Estimated by a model fitted to DFT

## B4 zinc(II) oxide, complex of gallium at the zinc position and tin at the zinc position (GaZn–SnZn)
surrogate HSE06 results
remark: shallow levels aren't counted
(2+/3+) level relative to the valence band maximum: 1.96 eV

## low quartz (silicon dioxide), complex of boron at the silicon position and a silicon vacancy (BSi–VSi)
estimated HSE06 results
remark: shallow levels aren't counted
(5-/4-) level relative to the valence band maximum: 6.28 eV

## α-aluminum oxide in #167, complex of nitrogen at the oxygen position and interstitial carbon (N_O–C_i)
estimated HSE06 results
remark: shallow levels aren't counted
(1+/3+) level relative to the valence band maximum: 2.63 eV

## cassiterite (stannic oxide), complex of bromine at the oxygen position and lutetium at the tin position (BrO–LuSn)
ML-estimated HSE06 results
remark: shallow levels aren't counted
(0/1+) level relative to the valence band maximum: 0.78 eV

## HfO2 in Pca21, Mn on Hf's site next to a vacancy of O
ML-predicted HSE06 results
remark: shallow levels aren't counted
(1-/0) level relative to the valence band maximum: 4.16 eV

## β-silicon nitride, complex of beryllium at the silicon position and a silicon vacancy (BeSi–VSi)
ML-estimated HSE06 results
remark: shallow levels aren't counted
(2-/1-) level relative to the valence band maximum: 1.68 eV

## HfZrO4 in Pc, Ta on Zr's site next to Ti on Hf's site, an ordered alloy
ML-estimated HSE06 results
remark: shallow levels aren't counted
(1-/0) level relative to the valence band maximum: 4.82 eV

## monoclinic ZrO2 in P21/c, Hf on Zr's site next to interstitial K
ML-estimated HSE06 results
remark: shallow levels aren't counted
(1-/1+) level relative to the valence band maximum: 5.09 eV

## wurtzite beryllia, complex of titanium at the beryllium position and yttrium at the beryllium position (TiBe–YBe)
estimated HSE06 results
remark: shallow levels aren't counted
(0/1+) level relative to the valence band maximum: 7.55 eV

## wurtzite AlN in P63mc, Hf on Al's site next to Mn on Al's site
estimated HSE06 results
remark: shallow levels aren't counted
(1-/0) level relative to the valence band maximum: 5.14 eV

## silicon-I, complex of interstitial cobalt and interstitial manganese (Co_i–Mn_i)
estimated HSE06 results
remark: shallow levels aren't counted
(1+/2+) level relative to the valence band maximum: 0.56 eV

## cubic yttria in #206, complex of sulfur at the oxygen position and selenium at the oxygen position (SO–SeO)
ML-estimated HSE06 results
remark: shallow levels aren't counted
(1-/0) level relative to the valence band maximum: 5.46 eV

## β-gallium(III) oxide, complex of yttrium at the gallium position and an oxygen self-interstitial (Y_Ga–O_i)
ML-estimated HSE06 results
remark: shallow levels aren't counted
(2-/0) level relative to the valence band maximum: 2.98 eV

## α-quartz GeO2 in P3121, Li on Ge's site next to P on Ge's site
ML-estimated HSE06 results
remark: shallow levels aren't counted
(1+/2+) level relative to the valence band maximum: 0.72 eV

## zirconium orthosilicate in #141, complex of calcium at the silicon position and a zirconium-on-silicon antisite defect (CaSi–ZrSi)
surrogate HSE06 results
remark: shallow levels aren't counted
(1+/2+) level relative to the valence band maximum: 0.39 eV

## 2H-MoS2 in P63/mmc, Cl on S's site next to Ga on S's site
surrogate HSE06 results
remark: shallow levels aren't counted
(0/1+) level relative to the valence band maximum: 0.34 eV

## zinc-blende SiGe, complex of interstitial iron and a germanium self-interstitial (Fe_i–Ge_i), long-range-ordered alloy
estimated HSE06 results
remark: shallow levels aren't counted
(1+/2+) level relative to the valence band maximum: 0.28 eV

## carbon in #227, complex of a phosphorus substitutional and a selenium substitutional (PC–SeC)
ML-predicted HSE06 results
remark: shallow levels aren't counted
(2+/3+) level relative to the valence band maximum: 1.2 eV

## bixbyite In2O3 in Ia-3, Hf on In's site next to I on O's site
ML-HSE06 results
remark: shallow levels aren't counted
(2+/4+) level relative to the valence band maximum: 0.28 eV

## diamond-cubic Ge in Fd-3m, Re on Ge's site next to interstitial F
surrogate HSE06 results
remark: shallow levels aren't counted
(0/1+) level relative to the valence band maximum: 0.43 eV

## h-boron nitride, complex of sulfur at the nitrogen position and scandium at the boron position (SN–ScB)
ML-estimated HSE06 results
remark: shallow levels aren't counted
(1-/0) level relative to the valence band maximum: 4.74 eV

## wurtzite gallium(III) nitride in #186, complex of lutetium at the gallium position and tantalum at the gallium position (LuGa–TaGa)
surrogate HSE06 results
remark: shallow levels aren't counted
(0/1+) level relative to the valence band maximum: 2.94 eV

## antiferrodistortive STO, complex of beryllium at the strontium position and copper at the titanium position (BeSr–CuTi)
ML-predicted HSE06 results
remark: shallow levels aren't counted
(3-/2-) level relative to the valence band maximum: 1.89 eV

## 3C-SiC in F-43m, Ge on Si's site next to O on C's site
ML-predicted HSE06 results
remark: shallow levels aren't counted
(0/1+) level relative to the valence band maximum: 2.15 eV